Calculated results with some random noise added

Hf0.5Zr0.5O2 in hafnia's polar orthorhombic form, with Hf and Zr in alternate (001) planes, gallium in place of one hafnium atom next to a Ga_Hf substitution | approximate HSE06 (remark: the host may rearrange around Ga_Hf–Ga_Hf(+1); a lower state of Ga_Hf–Ga_Hf(+1) may be missing; the host may rearrange around Ga_Hf–Ga_Hf(0)) | +1/0 charge-state transition energy above the VBM: 0.52 eV
β-Ga2O3, Ga interstitial immediately neighbouring Zn substituting for Ga | approximate HSE06 | binding energy for all-neutral constituents: 4.78 eV